These notes report only estimates from a machine-learned model of what the named methods would give, not calculations or measurements. Some random noise has been added.

Next is the Rh (001)/MgGa2O4 (001) (spinel structure) interface with a sheet density of 2.9e14 Cl atoms per cm² (remark: not checked against measurements), where surrogate r2SCAN meta-GGA puts the relaxed work of separation at 0.3 J m⁻².
Here the work of separation for In2O3 (0001) (corundum structure) covered first with 12.7 Cl atoms per square nanometre and then with Ru (0001) (remark: not checked against measurements) is given by surrogate r2SCAN meta-GGA as 0.0 J m⁻².
The short answer is that the surrogate r2SCAN+rVV10 relaxed work of separation (cost per unit area of detaching the film, with the impurity on the more favourable face) for a layer of TiAl (101) on a substrate of La2SiO5 (-101) (X1 oxyorthosilicate structure) with F at 10.4 atoms per nm² sandwiched between them (remark: this method failed a lab check: a work of adhesion's change between two substrates) is 0.67 J m⁻².
Density functional theory with surrogate r2SCAN+rVV10 puts the relaxed work of adhesion for the Au (001)/MgO (001) (rock salt structure) interface with S impurities at 1.3e15 cm⁻² (remark: this method failed a lab check: a work of adhesion's change between two substrates) at 0.57 J m⁻².
With surrogate r2SCAN+rVV10, the relaxed film-substrate work of separation for Li2O (111) (antifluorite structure) covered first with B impurities at 3.2e14 cm⁻² and then with Al (111) (remark: this method failed a lab check: a work of adhesion's change between two substrates) is about 1.2 J m⁻².
With exchange and correlation described by surrogate r2SCAN+rVV10, the interfacial work of separation for Rh (111) on PtSi (011) (MnP structure) with 0.21 ML of O trapped beneath the film (remark: this method has passed no lab check, and failed one on pairs that react) is 2.5 J m⁻².
The table lists the surrogate r2SCAN meta-GGA impurity-modified work of separation for Bi (0001)/MoO2 (-101) (tugarinovite structure) with F at 4.4 atoms per nm² between film and substrate (remark: not checked against measurements) as 0.1 J m⁻².
We consider Ag (111) in contact with YF3 (111) (β-YF3 structure) across an interface containing Zr impurities at 6.7e14 cm⁻² (remark: this method failed a lab check: a work of adhesion's change between two substrates), for which the surrogate r2SCAN+rVV10 separation energy per unit area (after relaxation, impurity kept on the side that minimizes the energy) is 1.5 J m⁻².
Method: surrogate r2SCAN+rVV10; property: relaxed work of separation; structure: the Sn (100)/B-terminated ScB2 (0001) (aluminium diboride structure) stack with F at a coverage of 1/2 ML between the layers (remark: this method has passed no lab check, and failed one on pairs that react); value: 1.30 J m⁻².
Using surrogate r2SCAN meta-GGA, we find that the relaxed separation energy per unit area for a film of RuAl (110) on Al2O3 (100) (β-gallia structure) with 9.2 atoms/nm² of Cl at the interface (remark: not checked against measurements) is 0.1 J m⁻².
The short answer is that the surrogate r2SCAN meta-GGA relaxed separation work for a film of Au (111) on CoSi (110) (FeSi structure) with S at a dose of 6.2e14 cm^-2 at the interface (remark: not checked against measurements) is 0.4 J m⁻².
Next is Ta (110) on Ta2O5 (100) (B-type pentoxide structure) with B at a dose of 1.0e15 cm^-2 trapped beneath the film (remark: not checked against measurements), where surrogate r2SCAN meta-GGA puts the interfacial work of separation (both surfaces relaxed, impurity retained by the one that binds it more strongly) at 0.8 J m⁻².
The relaxed work of separation obtained with surrogate r2SCAN+rVV10 for Cr (110) on SrF2 (111) (fluorite structure) with 0.39 ML of F where the two meet (remark: this method failed a lab check: a work of adhesion's change between two substrates) is 0.61 J m⁻².
